Estimates, from a fitted model

Columns: ML-estimated band gap E_g [electron volts]; ML-estimated hardness [gigapascals]; ML-estimated Debye characteristic temperature [K]; ML-estimated total thermal conductivity [W/(m K)]
Pr₂SiS₅ 2.78, 3.54, 300, 1.33
ReLiRbCl₈ 1.51, 1.07, 150, 0.81
Ba₂SmInTe₄.₅S₀.₅ (No. 36) 1.46, 1.79, 170, 0.56
Ba₀.₈Ca₀.₂O 4.19, 4.27, 310, 1.45
BiOBr₀.₄₁I₀.₅₉ 1.83, 1.39, 160, 0.89
Li0.4Zn0.5Ge1.6Ga0.5N3 3.32, 14.5, 580, 11.5
InAgGeSe₄ (No. 122) 1.67, 2.29, 190, 0.74
Sn₀.₃Ca₀.₇Te 1.47, 1.72, 220, 0.96
Zr₂NaBO₆ (No. 221) 5.01, 11.0, 550, 3.67
SrCa₀.₇₂Fe₀.₂₈O₃ 1.75, 5.9, 430, 2.25
BiOsS 0.59, 5.9, 310, 6.3
Ba₂P₆S₁₁ (No. 1) 3.09, 1.52, 220, 1.36
CsZn₀.₃₆W₁.₆₄O₆ 3.57, 4.75, 260, 1.47
YBi₁.₄Sb₀.₆O₄Cl 2.18, 3.26, 310, 1.56
ordered SnSe₀.₅S₀.₅ 0.96, 0.67, 200, 1.18
AgAu₀.₈Cu₀.₂Cl₄ 1.54, 0.83, 150, 0.64
In₅B₃O₁₂ 3.92, 8.0, 480, 9.6
Hg₆BeRb₄Se₈S 1.72, 0.90, 130, 0.322
SCl4 3.26, 0.489, 150, 1.33
CoTi₃Er₂Ba₄S₁₄ 0.88, 2.74, 290, 0.64
BiSmSSeO 0.58, 2.23, 220, 1.23
GaGe₂SbTe₅ 0.63, 1.44, 180, 0.72
Ag₃Ga₅P₃HSe₄ 1.70, 3.11, 250, 1.15
Dy₅N₀.₃O₀.₇Cl₈ 1.04, 2.69, 220, 0.90